ML estimates for possibly hypothetical materials:

| compound | symmetry | method | reflectance at a wavelength of 650 nm [%] |
|---|---|---|---|
| AlPdRhTi | I-4m2 | ML-DFT-r2SCAN | 51 |
| Zn2Pt3La2 | Cmcm | ML-DFT-r2SCAN | 53 |
| Sn2Ga2Y | Cmcm | ML-DFT-r2SCAN | 74 |
| Mo2Hg7Ga8Mg7Se7 | F-43m | ML-DFT-r2SCAN | 45 |
| Pt3ScO6 | Cmmm | ML-DFT-r2SCAN | 32 |
| Ag4Al5Ge | P4/mmm | ML-DFT-r2SCAN | 79 |
| Fe5S3 | Cmmm | ML-DFT-r2SCAN | 48 |
| GaPt6Ni8 | P-1 | ML-DFT-r2SCAN | 68 |
| Al2Mg5 | P6_3/mmc | ML-DFT-r2SCAN | 82 |
| Ga3Cu4PdTl2 | P-4m2 | ML-DFT-r2SCAN | 75 |
| Y3Co2Al5 | P4/mbm | ML-DFT-r2SCAN | 52 |
| Ni4Ir2Rh3 | C2/m | ML-DFT-r2SCAN | 76 |
| SnPd2Ge | Pbcm | ML-DFT-r2SCAN | 62 |
| In2Pd3Sr | P6/mmm | ML-DFT-r2SCAN | 67 |
| Zn9Pt2Y3 | Immm | ML-DFT-r2SCAN | 66 |
| TaZnAs | Amm2 | ML-DFT-r2SCAN | 50 |